Rough figures, taken from calculations and perturbed at random

With approximate HSE06 hybrid DFT, we obtain for an O_C-P_C pair in cubic diamond (carbon) a double donor level (+1/+2) below Ec of 4.89 eV.
Calculations on an Au_Si-Hᵢ pair in silicon with approximate HSE06 hybrid DFT yield an acceptor level (-1/0) above Ev of 1.49 eV.
Calculations on Al on In's site next to Ge on In's site in bixbyite In2O3 (space group Ia-3) with approximate HSE06 hybrid DFT yield a pair binding energy (Fermi level at the host's own trapped hole's level, energy cost of separating the pair) of -0.19 eV.
Calculations on a Sn_Ge-Liᵢ pair in germanium with approximate HSE06 hybrid DFT yield a pair binding energy (neutral defects, energy cost of separating the pair) of -0.23 eV.